compound	space group	theory	result
Zr2Co2GaSb	I-42d	ML-r2SCAN meta-GGA	optical dielectric constant 19.8
monoclinic LiErO2	-	ML-HSE06 hybrid DFT	optical dielectric constant 3.28
Ba5As3H	P63/mcm	ML-r2SCAN meta-GGA	optical dielectric constant 8.7
Mg2ZnTe2S	Cmc21	ML-r2SCAN meta-GGA	optical dielectric constant 5.30
SrCaSi	Pnma	ML-r2SCAN meta-GGA	electronic dielectric permittivity ε_el (r2SCAN meta-GGA) 12.4
BeGeN2	I-42d	ML-r2SCAN meta-GGA	optical dielectric constant 4.99
Y2NiF8	P-3m1	ML-HSE06 hybrid DFT	optical dielectric constant 2.27
C6H12FeP8O8	P-1	ML-HSE06 hybrid DFT	optical dielectric constant 2.98